# ML estimates for materials that may not exist (not simulated directly)

## gadolinium tantalate (GdTaO4) in #14, (11-1) face, from the bulk band edges
ML-r²SCAN results
E_vac − E_VBM: 7.31 eV

## Na2TaNbO4 in Pmma, interstitial H
an ML model of the study of a defect (r2SCAN+rVV10, against HSE06's band edges) results
remark: further charges may be stable
E_f(defect) at EF = (EV + EC)/2 for the most favorable chemical potentials: 2.69 eV

## Sn2SbSi in #69
ML-r²SCAN results
estimated band gap Eg: 0.00 eV

## Ta2Ni3Rh3 in #38
ML-GGA-PBEsol results
bulk resistivity at room temperature: 26.3 μΩ cm

## FeCoIr2Al2 in #123
ML-r²SCAN results
ωp: 4.40 eV

## gold(001)/Mg-terminated potassium magnesium fluoride (001) interface
ML-r2SCAN+rVV10 with HSE06 band edges results
n-type Schottky barrier height: 5.30 eV

## platinum(111)/Si-terminated lanthanum oxyorthosilicate (010) interface
ML-r2SCAN+rVV10 results
remark: this method failed a lab check
work of separation: 1.01 J/m²

## NaAl8TaN8Sb2 in P4/nmm
ML-r²SCAN results
formation energy per atom: -1.29 eV atom⁻¹

## amorphous Sn44Ga40B16 oxide
ML-r2SCAN with HSE06's shift results
remark: a learned potential made the glass; this method failed a lab check
estimated Tauc optical gap: 2.86 eV

## Be2GaPN4 in #31
ML-r²SCAN results
G: 166 GPa

## Ba7Ga(BO3)6 in #148
ML-r²SCAN results
estimated band gap Eg: 0.00 eV

## melt-quenched amorphous Se32Sb27Ge22Ga19
ML-r2SCAN+D3 results
remark: a learned potential made the glass
energy of formation: -0.18 eV atom⁻¹

## PrNi2B2 in #139, (001) face
ML-RPBE results
DFT-RPBE adsorption energy E_ads of N: -1.22 eV

## bilayer of ZrTeS
ML-r2SCAN+rVV10 results
remark: this method failed a lab check
work of separation: 0.283 J/m²

## CaAuGe in #187
ML-r²SCAN results
bulk resistivity at room temperature: 23.4 μΩ cm

## Ag4GeSb2Se2S3 in #2, H interstitial (H_i)
an ML model of the study of a defect (r2SCAN+rVV10, against HSE06's band edges) results
remark: further charges may be stable
E_f(defect) at EF = (EV + EC)/2 for the most favorable chemical potentials: 1.24 eV